Estimates for ideal, clean interfaces

surrogate r²SCAN+rVV10 gives W (110) (Im-3m) on an orthorhombic SiSe₂ (010) substrate (remark: this method failed a lab check: work of separation) a work of separation (WoS) of 2.15 J/m2.
surrogate r²SCAN+rVV10 gives hexagonal Ta₂GaC (0001) on a cubic PdAs₂ (111) substrate a work of separation (WoS) of 3.91 J/m2.
surrogate r²SCAN+rVV10 gives orthorhombic PtO₂ (110) on a cubic InSb (100) substrate a work of separation (WoS) of 1.9 J/m2.
surrogate r²SCAN+rVV10 predicts that cubic Ca (100) on an orthorhombic ZrSi (010) substrate has a work of separation (WoS) of 1.87 J/m2.
surrogate r²SCAN+rVV10 gives Fm-3m TaC(100) on I4/mcm Ni2B(211) a work of separation (WoS) of 3.36 J/m2.
surrogate r²SCAN+rVV10 predicts that I4/mmm Ba2ZnN2(001) on Cmc21 Sr2Nb2O7(010) has a work of separation (WoS) of 0.75 J/m2.
surrogate r²SCAN+rVV10 gives tetragonal Rb₂HgO₂ (101) on a monoclinic GdNbO₄ (110) substrate a work of separation (WoS) of 0.87 J/m2.
surrogate r²SCAN+rVV10 gives P63/mmc Nb2AlC(0001) on P4/mcc NbTe4(111) a work of separation (WoS) of 2.89 J/m2.
surrogate r²SCAN+rVV10 predicts that orthorhombic CuTe (001) on a hexagonal RhTe (10-11) substrate has a work of separation (WoS) of 0.9 J/m2.
surrogate r²SCAN+rVV10 gives cubic Nb (110) on a cubic GaN (110) substrate (remark: this method failed a lab check: work of separation) a work of separation (WoS) of 3.65 J/m2.
surrogate r²SCAN+rVV10 predicts that Pt(001) on ZrO2(210) (polar orthorhombic hafnia structure) (remark: this method failed a lab check: a work of adhesion's change between two substrates) has an interfacial cleavage energy of 1.73 J/m2.
surrogate r²SCAN+rVV10 gives P-42m AgIn5Se8(001) on Pnma SrHfO3(010) a work of separation (WoS) of 0.68 J/m2.
surrogate r²SCAN+rVV10 gives cubic YPt₂ (110) on a tetragonal Mo₂B (101) substrate a work of separation (WoS) of 4.63 J/m2.
surrogate r²SCAN+rVV10 gives Fm-3m Ag(110) on R-3m KYS2(10-14) (remark: this method failed a lab check: work of separation) a work of separation (WoS) of 0.87 J/m2.
surrogate r²SCAN+rVV10 gives W (110) (Pm-3n) on a cubic Mo₃Ge (110) substrate a work of separation (WoS) of 6.86 J/m2.
surrogate r²SCAN+rVV10 gives Pb (001) on Y-terminated aluminium diboride-type YB₂ (0001) (remark: this method has passed no lab check, and failed one on pairs that react) an interfacial cleavage energy of 1.67 J/m2.